Properties predicted by machine learning for materials that may not exist (not calculations).

We ran ML-DFT (r2SCAN) on Y₂PdSn₃ [Cm] and found that its formation energy from the elements is -0.72 eV atom⁻¹. We ran ML-DFT (r2SCAN) on CsScSnO₄ [Pmc2₁] and found that its formation energy from the elements is -2.51 eV atom⁻¹. We ran ML-r2SCAN+U on NaNb₃O₅(PO₄)₂ [P1] and found that its formation energy from the elements is -2.74 eV atom⁻¹. We ran ML-r2SCAN+rVV10 on Y(SH)₂I [P2₁/m] and found that its formation energy from the elements is -1.13 eV atom⁻¹. When YLuO2S [Imma] is calculated with ML-DFT (r2SCAN), the formation energy from the elements is -3.44 eV atom⁻¹. We ran ML-hybrid DFT (HSE06) on RbMg₂Nb₃O₁₀ [P4/mmm] and found that its formation energy from the elements is -2.72 eV atom⁻¹. We ran ML-DFT (r2SCAN) on V₁₆Ge₇CO₅₆ [R-3] and found that its formation energy from the elements is -2.23 eV atom⁻¹. We ran ML-DFT (r2SCAN) on Zr₄TaRu₅ [P4/mmm] and found that its formation energy from the elements is -0.63 eV atom⁻¹. When Ca₃Mo₃Ir₂Ru₅O₂₂ [Cc] is calculated with ML-r2SCAN+rVV10, the formation energy from the elements is -1.81 eV atom⁻¹. We ran ML-PBE0 on Pb₂₄Ca₇ZnO₃₂ [R3m] and found that its formation energy from the elements is -1.48 eV atom⁻¹. We ran ML-DFT (r2SCAN) on Ca₂Zr₇GaFeN₁₁ [P-4m2] and found that its formation energy from the elements is -1.60 eV atom⁻¹. When Ag₂Cd₃O₄ [P1] is calculated with ML-DFT (r2SCAN), the formation energy from the elements is -0.79 eV atom⁻¹. When Lu₂TaNbNi₂Os [P1] is calculated with ML-DFT (r2SCAN), the formation energy from the elements is -0.34 eV atom⁻¹. When Co₆₄Al₃₁GeN₃₂ [P-6m2] is calculated with ML-DFT (r2SCAN), the formation energy from the elements is -0.39 eV atom⁻¹. When Cs₃Ag₂ScCl₈ [P-3m1] is calculated with ML-r2SCAN+rVV10, the formation energy from the elements is -1.94 eV atom⁻¹. When Hf₂ZnB₂ [Cmmm] is calculated with ML-DFT (r2SCAN), the formation energy from the elements is -0.73 eV atom⁻¹. We ran ML-DFT (r2SCAN) on Ni₃Sn₂Sb [Cmcm] and found that its formation energy from the elements is -0.22 eV atom⁻¹. When Sr2Be3Si5 [P-3m1] is calculated with ML-DFT (r2SCAN), the formation energy from the elements is -0.22 eV atom⁻¹. When ZnMn₅S₈ [F-43m] is calculated with ML-r2SCAN+D4, the formation energy from the elements is -0.92 eV atom⁻¹. When Ba₃SbO₆ [R-3] is calculated with ML-DFT (r2SCAN), the formation energy from the elements is -2.37 eV atom⁻¹. When Ag₂CdGeSe₂Te₂ [Fmm2] is calculated with ML-DFT (r2SCAN), the formation energy from the elements is -0.28 eV atom⁻¹. When Sr₂PdAuN [P4/mmm] is calculated with ML-DFT (r2SCAN), the formation energy from the elements is -0.67 eV atom⁻¹. When spinel Lu₂MgSe₄ is calculated with ML-DFT (r2SCAN), the formation energy from the elements is -1.93 eV atom⁻¹. When BaCuP [R3c] is calculated with ML-DFT (r2SCAN), the formation energy from the elements is -0.85 eV atom⁻¹.